Learned estimates of DFT results for real and hypothetical materials.

ML-HSE06 run on orthorhombic Hf7NbTe4SeS7 (Immm, #71) finished: estimated VBM–CBM gap = 0.0 eV
ML-HSE06 run on orthorhombic Ca2CeS4(101) slab (Pbam, #55), from the bulk band edges finished: E_vac − E_VBM = 5.9 eV
ML-HSE06 + SOC run on Si1−xGex (x = 0.46875)/Si1−xGex (x = 0.9375) heterojunction (substrate: Si0.21875Ge0.78125(001)) (remark: this method failed a lab check) finished: hole barrier from Si0.53125Ge0.46875 into Si0.0625Ge0.9375 = -0.3 eV
ML-HSE06 + SOC run on Si0.21875Ge0.78125/Si on Ge(110) (remark: this method failed a lab check) finished: electron barrier from Si0.21875Ge0.78125 into Si = -0.4 eV
ML-r²SCAN+rVV10 run on monolayer ZrSe2 in contact with HfTe2 finished: unrelaxed W_sep = 0.2 J m⁻²
ML-r2SCAN run on orthorhombic dichromium carbide(110) slab (Pnnm, #58) finished: work function φ = 3.9 eV
ML-r2SCAN run on Cu3HfS4 (P-43m) finished: average linear thermal expansion coefficient at 300 K = 14 10⁻⁶/K
ML-r2SCAN run on tetragonal Ce2Sc2Sn2C (I4/mmm, #139) finished: K0 = 69 GPa
ML-r2SCAN run on V3PPt12N4 (P-3), (2-1-11) surface finished: work function φ = 5.2 eV
ML-r2SCAN run on non-crystalline Zn34.9Ga6Sn5.1O54 (remark: a learned potential made the glass) finished: low-frequency dielectric constant = 13
ML-r²SCAN+rVV10 with HSE06 band edges run on Cu(001) on Ga2O3(0001) (corundum structure) finished: n-SBH = 1.6 eV
ML-HSE06 run on rhombohedral LaMo3(BO3)4 (R32, #155) finished: high-frequency dielectric constant = 3.8
ML-HSE06 + SOC run on InAs1−xPx (x = 0.625)/In0.5Ga0.5As0.5Sb0.5 heterojunction (substrate: AlAs(001)) (remark: this method failed a lab check) finished: electron barrier from InAs0.375P0.625 into In0.5Ga0.5As0.5Sb0.5 = 0.2 eV
ML-r2SCAN run on orthorhombic distrontium silicide (Pnma, #62) finished: average linear thermal expansion coefficient at 300 K = 14 10⁻⁶/K
an ML model of the study of adsorption in HSE06 (starting from r²SCAN's structures) run on rhombohedral Pt2SnCd(01-18) slab (R-3m, #166) finished: HSE06 ΔE_ads(S) = -0.7 eV
an ML model of the study of a defect (r²SCAN+rVV10, against HSE06's band edges) run on tetragonal Be4PoTe3 (I-42m, #121), interstitial lithium (remark: further charges may be stable) finished: formation energy of the defect with the Fermi level at mid-gap, under growth conditions that favour it = 1.3 eV